Output of a DFT surrogate for possibly hypothetical materials (not first-principles results)

At the ML-r2SCAN meta-GGA level, CuSSe in P2/m shows a shear modulus of 28.8 GPa.
At the ML-r2SCAN meta-GGA level, Bi2Hf2HgY2 in P4/mmm shows a shear modulus of 35.3 GPa.
At the ML-r2SCAN+U level, CuF6KRbRu in P-1 shows a shear modulus of 16.9 GPa.
At the ML-r2SCAN+rVV10 level, AcRbSe2 in R-3m shows a shear modulus of 19.2 GPa.
At the ML-r2SCAN+U level, BaF18Li2Mn5Ni2 in P-1 shows a shear modulus of 30.0 GPa.
According to ML-r2SCAN meta-GGA, Zr4CuAuC2 in Amm2 has a shear modulus of 69 GPa.
At the ML-r2SCAN meta-GGA level, CaK2O4Pb in P2/c shows a shear modulus of 44.7 GPa.
At the ML-r2SCAN+rVV10 level, As2MgSr2 in Immm shows a shear modulus of 28.0 GPa.